Learned estimates of DFT results for known or invented materials (not calculations)

GaBe2MnSe4 [I-42m]
functional: ML-DFT-r2SCAN
isotopically pure average lattice thermal conductivity at 300 K (r2SCAN, BTE): 15 W m-1 K-1

Hf3Cu (101) surface [I4/mmm]
functional: ML-DFT (LDA)
specific surface energy: 2.2 J m⁻²

Fe2La3O10 [C2/m]
functional: ML-r²SCAN+U
remark: without LO-TO splitting
maximum zone-center phonon frequency (no LO-TO splitting): 699 cm⁻¹

La2Ni3 contact to β-Ga2O3 (001)
functional: ML-r²SCAN with HSE06 band edges
remark: this method failed a lab check
n-type Schottky barrier height: -0.1 eV

1L-ZrS3 in contact with Mo (110)
functional: ML-r²SCAN+rVV10
Wad (unrelaxed): 5.0 J m⁻²

Pt3Sn (111) bonded to SnO2 (100) (rutile type)
functional: ML-r²SCAN+rVV10 with HSE06 band edges
n-type Schottky barrier height: 0.0 eV

Mo5O14Cl2 [P-1]
functional: ML-DFT-r2SCAN
me*: 1.7 mₑ

Ge0.56In0.35Zn0.09O1.735 glass
functional: ML-r²SCAN+rVV10
remark: a learned potential made the glass
elastic modulus: 84 GPa

Cd2V2Mg4C3O17 [P4/nmm]
functional: ML-DFT-r2SCAN
isotopically pure average lattice thermal conductivity at 300 K (r2SCAN, BTE): 2.6 W m-1 K-1

ScAgGeS3 [Cmcm]
functional: ML-DFT-r2SCAN
mh*: 0.7 mₑ

InP/Zn0.625Cd0.375Se heterostructure, strained to InP (001)
functional: ML-HSE06+SOC
remark: this method failed a lab check
valence band offset ΔEv (positive if lower in Zn0.625Cd0.375Se): 0.3 eV

Am4YSe7 [P-3m1], neutral V_Am, Am-rich limit
functional: ML-r²SCAN+rVV10
formation energy E_f: 4.6 eV